Surrogate-model predictions

## AgAlTe<sub>2</sub>(101)/CaO<sub>2</sub>(001) interface
surrogate r2SCAN+rVV10 results
work of separation: 0.4 J/m²

## LaGa<sub>2</sub>(0001)/rhombohedral Al<sub>2</sub>O<sub>3</sub>(0001) interface
surrogate r2SCAN+rVV10 results
remark: this method failed a lab check: work of separation
work of separation: 2.1 J/m²

## Hf(10-11)/Ba<sub>3</sub>In<sub>2</sub>O<sub>6</sub>(001) interface
surrogate r2SCAN+rVV10 results
remark: this method failed a lab check: work of separation
work of separation: 2.3 J/m²

## TiRu(110)/Mg<sub>2</sub>Ge(110) interface
surrogate r2SCAN+rVV10 results
remark: this method failed a lab check: work of separation
work of separation: 3.3 J/m²